Learned estimates of DFT results for possibly hypothetical materials.

We ran ML-HSE06 + spin-orbit coupling on the junction between In0.25Ga0.75As0.3125P0.6875 and GaAs, (110) orientation, at the in-plane lattice constant of GaP (remark: this method failed a lab check) and found that its barrier height for electrons going from In0.25Ga0.75As0.3125P0.6875 to GaAs is 0.02 eV.
When the junction between InxAl1−xAs (x = 0.625) and CdSe1−xTex (x = 0.1875), (110) orientation, at the in-plane lattice constant of InP is calculated with ML-HSE06 + spin-orbit coupling (remark: this method failed a lab check), the barrier height for electrons going from In0.625Al0.375As to CdSe0.8125Te0.1875 is -0.30 eV.
We ran ML-HSE06 + spin-orbit coupling on the junction between In0.75Al0.25As0.3125P0.125Sb0.5625 and HgxCd1−xTe (x = 0.6875), (001) orientation, at the in-plane lattice constant of CdTe (remark: this method failed a lab check) and found that its barrier height for electrons going from In0.75Al0.25As0.3125P0.125Sb0.5625 to Hg0.6875Cd0.3125Te is -0.27 eV.
When the junction between Hg0.0625Zn0.0625Mg0.875Te and CdTe, (110) orientation, at the in-plane lattice constant of CdTe is calculated with ML-HSE06 + spin-orbit coupling (remark: this method failed a lab check), the barrier height for electrons going from Hg0.0625Zn0.0625Mg0.875Te to CdTe is -0.70 eV.
When Al0.625Ga0.375As0.9375P0.0625/In0.3125Ga0.6875P on GaAs(001) is calculated with ML-HSE06 + spin-orbit coupling (remark: this method failed a lab check), the barrier height for electrons going from Al0.625Ga0.375As0.9375P0.0625 to In0.3125Ga0.6875P is -0.03 eV.
When the junction between Al0.625Ga0.375As0.125Sb0.875 and Zn0.4375Cd0.5625S0.5625Se0.0625Te0.375, (001) orientation, at the in-plane lattice constant of Al0.375Ga0.625Sb is calculated with ML-HSE06 + spin-orbit coupling (remark: this method failed a lab check), the barrier height for electrons going from Al0.625Ga0.375As0.125Sb0.875 to Zn0.4375Cd0.5625S0.5625Se0.0625Te0.375 is -0.77 eV.
When the junction between In0.0625Al0.5Ga0.4375N and In0.3125Al0.375Ga0.3125N, (0001) orientation, at the in-plane lattice constant of Al0.375Ga0.625N is calculated with ML-HSE06 + spin-orbit coupling (remark: this method failed a lab check), the barrier height for electrons going from In0.0625Al0.5Ga0.4375N to In0.3125Al0.375Ga0.3125N is -0.85 eV.
We ran ML-HSE06 + spin-orbit coupling on the junction between Si1−xGex (x = 0.9375) and AlxGa1−xAs (x = 0.375), (110) orientation, at the in-plane lattice constant of GaAs (remark: this method failed a lab check) and found that its barrier height for electrons going from Si0.0625Ge0.9375 to Al0.375Ga0.625As is 0.29 eV.